{"compound": "Au3AsS4", "space_group": "Pmn21", "system": "Au migration by the vacancy mechanism, charge: 1, path: the easiest", "method": "ML-r²SCAN on a learned potential's paths", "activation energy for migration [eV]": 0.49}
{"compound": "CaF₂ (calcium fluoride)", "space_group": "I4₁/amd, No. 141", "system": "V_F migration, ion charge: -1, path: the easiest", "method": "ML-r²SCAN on a learned potential's paths", "activation energy for migration [eV]": 0.13}
{"compound": "Ti₃GeSe₂", "space_group": "P3̄m1, No. 164", "system": "V_Se migration, path: the easiest", "method": "ML-r²SCAN on a learned potential's paths", "activation energy for migration [eV]": 1.93}
{"compound": "Mg₂Ga₂S₅", "space_group": "Ima2, No. 46", "system": "V_Mg migration, ion charge: 2, path: the easiest", "method": "ML-r²SCAN on a learned potential's paths", "activation energy for migration [eV]": 0.85}
{"compound": "Ba₅Ta₄O₁₅", "space_group": "P3̄c1, No. 165", "system": "migration of the Ba interstitial, ion charge: 2, path: the easiest", "method": "ML-r²SCAN on a learned potential's paths", "activation energy for migration [eV]": 0.49}
{"compound": "SrZn₄Se₅", "space_group": "R3m, No. 160", "system": "migration of the Zn interstitial, ion charge: 2, path: the easiest", "method": "ML-HSE06 on a learned potential's paths", "activation energy for migration [eV]": 0.61}
{"compound": "Pd(PO₃)₂", "space_group": "P2₁/c, No. 14", "system": "V_Pd migration, ion charge: 2, path: the easiest", "method": "ML-r²SCAN+rVV10 on a learned potential's paths", "activation energy for migration [eV]": 1.87}
{"compound": "CaV4O11", "space_group": "P6322", "system": "Ca migration by the interstitial mechanism, charge: 2, path: the easiest", "method": "ML-r²SCAN on a learned potential's paths", "activation energy for migration [eV]": 0.96}
{"compound": "Sn₂CrNbS₆", "space_group": "C2/m, No. 12", "system": "migration of the Sn interstitial, ion charge: 2, path: the easiest", "method": "ML-r²SCAN on a learned potential's paths", "activation energy for migration [eV]": 0.57}
{"compound": "HfPdAs", "space_group": "P6₃/mmc, No. 194", "system": "migration of the As interstitial, path: the easiest", "method": "ML-r²SCAN on a learned potential's paths", "activation energy for migration [eV]": 0.63}
{"compound": "ScIn3Te6", "space_group": "R-3m", "system": "Te migration by the vacancy mechanism, charge: -2, path: the easiest", "method": "ML-r²SCAN+rVV10 on a learned potential's paths", "activation energy for migration [eV]": 1.08}
{"compound": "Y2TiGa10Pt", "space_group": "Pm", "system": "Ga migration by the vacancy mechanism, path: the easiest", "method": "ML-r²SCAN on a learned potential's paths", "activation energy for migration [eV]": 0.38}